Estimates, from a fitted model

Columns: ML-estimated thermal expansion coefficient [10⁻⁶/K]; ML-estimated Debye temperature [K]; ML-estimated energy of formation [eV/atom]; ML-estimated bulk modulus [GPa]; ML-estimated average volume per atom [Å³ per atom]
W4SF22: 27.8, 170, -2.5, 13.3, 15.04
BeWO4 (#14): 7.6, 482, -2.5, 149, 10.24
Pb11In6O3: 20.0, 122, -0.35, 43.2, 26.4
GeAsSe3: 15.8, 187, -0.24, 23.6, 25.8
Rb0.1Tl0.9Cl: 32.3, 125, -1.2, 20.2, 31.2
Be2TaN3: 6.4, 607, -1.2, 211, 8.99
BaCuO2: 14.0, 326, -1.9, 85, 16.12
SmTa13: 6.6, 245, 0.00, 177, 19.05
Mn0.75Zn0.25O: 9.9, 474, -2.0, 137, 11.32
Zr3GaN2: 8.6, 480, -1.5, 189, 14.53
Ag2B13: 6.7, 793, -0.03, 182, 8.53
LuZnB5O10: 5.5, 695, -2.8, 196, 8.84
Na4Ga10Te15S2: 18.0, 167, -0.65, 24.8, 29.2
Cs0.6K0.4Br: 41.7, 135, -2.1, 14.3, 40.9
MgTm2S4: 7.3, 277, -2.1, 73, 23.8
Sc4Pb3O12: 8.8, 428, -2.5, 173, 12.17
In5Te7: 10.9, 155, -0.47, 22.5, 35.5
CsY(MoO4)2: 14.3, 264, -2.5, 43.3, 17.12
LiLa2O4: 15.7, 388, -3.3, 104, 13.84
Mn(SO3)2: 15.0, 334, -1.6, 32.3, 13.78
In0.1Co2.9O4: 9.2, 524, -1.4, 213, 9.40
Co2Hf0.92Ti0.08: 10.0, 336, -0.36, 190, 13.66
CrAlSe3: 10.2, 240, -0.9, 36.6, 22.9
La3Mn0.12Ni1.88O6.95: 12.8, 392, -2.9, 144, 12.61
Al1.98Sc0.02O3: 6.3, 1016, -3.5, 246, 8.63
Ca3AlSbAs2: 13.7, 292, -1.1, 47.2, 26.2
Ca3Pb2F14: 22.2, 227, -3.0, 19.2, 16.22
Sr6LaCoTc3O15: 11.2, 396, -2.6, 119, 13.61
KTmZr2O6 (#221): 6.4, 535, -3.6, 153, 13.67
Zn2MnO4: 10.7, 481, -1.9, 172, 10.51
Sn0.97Pb0.03: 17.8, 192, -0.03, 48.8, 28.7
Cr2Co0.64Ni0.36O4: 8.0, 550, -2.1, 200, 10.28